Calculated results with some random noise added

monoclinic HfO2 (P21/c), O monovacancy and Sc on the Hf sublattice on neighbouring sites
functional: approximate HSE06
transition level for +1/0 relative to the VBM: 3.91 eV